{"compound": "CdZr4N3", "space_group": "P63/mmc", "method": "ML-r2SCAN meta-GGA", "estimated band gap [eV]": 0.00}